{"formula": "CsGaSb4", "sg": "Pnma", "xc": "ML-DFT (r2SCAN)", "mean κ_lat at room temperature with no phonon–isotope scattering (r2SCAN phonon BTE) [W/m·K]": 1.6}
{"formula": "tetragonal Ca3In2Mn3O18Sb4", "sg": "No. 137", "case": "at 300 K", "xc": "ML-r2SCAN+U", "phonon thermal conductivity of the isotopically pure crystal [W/m·K]": 2.7}
{"formula": "GaSnSbO6", "sg": "P42nm", "case": "temperature: 300", "xc": "ML-DFT (r2SCAN)", "mean κ_lat at room temperature with no phonon–isotope scattering (r2SCAN phonon BTE) [W/m·K]": 25}
{"formula": "hexagonal AlK6Na3Sb4", "sg": "No. 194", "case": "at 300 K", "xc": "ML-r2SCAN+rVV10", "phonon thermal conductivity of the isotopically pure crystal [W/m·K]": 0.8}